Estimated by a model fitted to DFT

Q: What does estimated hybrid DFT (HSE06) give for a Cu-for-Zr substitution neighboring Cu at an interstitial site in m-ZrO2?
A: The E_bind (E_F = E_v + E_g/2, energy cost of separating the pair) is 1.86 eV.

Q: What does ML-estimated hybrid DFT (HSE06) give for Ru on Si's site next to Ti on Si's site in 4H-SiC (P63mc)?
A: The E_bind (Ru_Si^{×} + Ti_Si^{×} → (Ru_Si–Ti_Si)^{×}, energy cost of separating the pair) is 0.29 eV.

Task: estimate the ML-predicted hybrid DFT (HSE06) result for an Al-for-Ga substitution neighboring a C-for-As substitution in CuAu-type In0.5Ga0.5As (an ordered alloy).
Answer: E_bind (Al_Ga^{×} + C_As′ → (Al_Ga–C_As)′, energy cost of separating the pair) 0.08 eV

Q: What does estimated hybrid DFT (HSE06) give for an Ag-for-Hf substitution neighboring a C-for-O substitution in monoclinic HfO2 (P21/c)?
A: The E_bind (Ag_Hf′′′ + C_O^{••} → (Ag_Hf–C_O)′, energy cost of separating the pair) is 2.9 eV.

Task: estimate the surrogate hybrid DFT (HSE06) result for a Be-for-Al substitution neighboring vanadium at an interstitial site in α-Al2O3.
Answer: E_bind (p-type limit, E_F = E_v, energy cost of separating the pair) 0.18 eV

Task: estimate the ML-estimated hybrid DFT (HSE06) result for a N-for-O substitution neighboring a S-for-O substitution in B1 MgO.
Answer: E_bind (N_O^{•} + S_O^{••} → (N_O–S_O)^{•••}, energy cost of separating the pair) 1.55 eV

Q: What does ML-hybrid DFT (HSE06) give for Li on Sc's site next to Sb on Sc's site in cubic Sc2O3 (Ia-3)?
A: The E_bind (Li_Sc′′ + Sb_Sc′′ → (Li_Sc–Sb_Sc)′′′′, energy cost of separating the pair) is -0.66 eV.

Q: What does estimated hybrid DFT (HSE06) give for a Hf-for-Ga substitution neighboring a Mg-for-Ga substitution in wurtzite GaN?
A: The E_bind (p-type limit, E_F = E_v, energy cost of separating the pair) is 0.41 eV.

Q: What does estimated hybrid DFT (HSE06) give for Co at an interstitial site neighboring Cu at an interstitial site in monoclinic ordered Hf0.5Zr0.5O2 (Pc) (an ordered alloy)?
A: The E_bind (Co_i^{×} + Cu_i′ → (Co_i–Cu_i)′, energy cost of separating the pair) is 0.57 eV.

Q: What does ML-hybrid DFT (HSE06) give for a P substitutional neighboring a Te substitutional in diamond-cubic Ge (Fd-3m)?
A: The E_bind (E_F = E_v + E_g/2, energy cost of separating the pair) is -0.41 eV.

Task: estimate the ML-hybrid DFT (HSE06) result for interstitial Ga neighboring Na at an interstitial site in β-Ga2O3 (C2/m).
Answer: E_bind (Ga_i^{•} + Na_i^{•} + 2 e⁻ → (Ga_i–Na_i)^{×}, energy cost of separating the pair) -0.08 eV

Q: What does ML-hybrid DFT (HSE06) give for a Si vacancy defect neighboring C at an interstitial site in α-quartz SiO2?
A: The E_bind (Vac_Si^{×} + C_i^{×} → (Vac_Si–C_i)^{×}, energy cost of separating the pair) is 6.48 eV.

Q: What does estimated hybrid DFT (HSE06) give for a Mg-for-Ga substitution neighboring a P-for-Ga substitution in zincblende GaAs?
A: The E_bind (Mg_Ga′ + P_Ga^{×} → (Mg_Ga–P_Ga)′, energy cost of separating the pair) is 0.21 eV.

Task: estimate the surrogate hybrid DFT (HSE06) result for a Mo-for-Sn substitution neighboring a W-for-Sn substitution in tetragonal rutile SnO2.
Answer: E_bind (neutral defects, energy cost of separating the pair) 0.26 eV

Q: What does estimated hybrid DFT (HSE06) give for an As-for-N substitution neighboring a Cl-for-N substitution in h-BN (P63/mmc)?
A: The E_bind (As_N^{×} + Cl_N^{•} → (As_N–Cl_N)^{•}, energy cost of separating the pair) is 0.67 eV.

Task: estimate the ML-hybrid DFT (HSE06) result for an I-for-O substitution neighboring a K-for-Si substitution in tetragonal HfSiO4 (I41/amd).
Answer: E_bind (I_O^{•} + K_Si^{×} → (I_O–K_Si)^{•}, energy cost of separating the pair) 3.04 eV

Q: What does estimated hybrid DFT (HSE06) give for an Ag-for-Zn substitution neighboring a Nb-for-Zn substitution in wurtzite ZnO (P63mc)?
A: The E_bind (p-type limit, E_F = E_v, energy cost of separating the pair) is 0.1 eV.

Q: What does surrogate hybrid DFT (HSE06) give for a Fe-for-Si substitution neighboring a Zr-for-Si substitution in beta-Si3N4 (P63/m)?
A: The E_bind (Fe_Si′ + Zr_Si^{×} → (Fe_Si–Zr_Si)′, energy cost of separating the pair) is 0.2 eV.

Task: estimate the ML-estimated hybrid DFT (HSE06) result for a Sc-for-Ga substitution neighboring a Sn-for-Zn substitution in monoclinic InGaZnO4 (P2/m) (an ordered alloy).
Answer: E_bind (p-type limit, E_F = E_v, energy cost of separating the pair) 0.05 eV

Task: estimate the estimated hybrid DFT (HSE06) result for an As-for-N substitution neighboring a B-for-Al substitution in wurtzite AlN (P63mc).
Answer: E_bind (As_N^{••} + B_Al^{×} → (As_N–B_Al)^{••}, energy cost of separating the pair) 1.97 eV

Q: What does ML-estimated hybrid DFT (HSE06) give for F on Se's site next to Fe on Zn's site in zinc-blende ZnSe (F-43m)?
A: The E_bind (neutral defects, energy cost of separating the pair) is 0.33 eV.

Q: What does surrogate hybrid DFT (HSE06) give for a Bi substitutional neighboring a Pd substitutional in diamond cubic Si?
A: The E_bind (Bi_Si^{•} + Pd_Si^{×} → (Bi_Si–Pd_Si)^{•}, energy cost of separating the pair) is 0.22 eV.

Task: estimate the ML-estimated hybrid DFT (HSE06) result for H at an interstitial site neighboring Ni at an interstitial site in zincblende Si0.5Ge0.5 (an ordered alloy).
Answer: E_bind (H_i′ + Ni_i^{×} → (H_i–Ni_i)′, energy cost of separating the pair) 0.46 eV

Task: estimate the ML-predicted hybrid DFT (HSE06) result for a Be-for-Si substitution neighboring a Na-for-Si substitution in sinoite (Si2N2O).
Answer: E_bind (n-type limit, E_F = E_c, energy cost of separating the pair) -2.47 eV

Task: estimate the ML-predicted hybrid DFT (HSE06) result for Si on Sb's site next to Ta on Ga's site in zinc-blende GaSb (F-43m).
Answer: E_bind (neutral defects, energy cost of separating the pair) 0.03 eV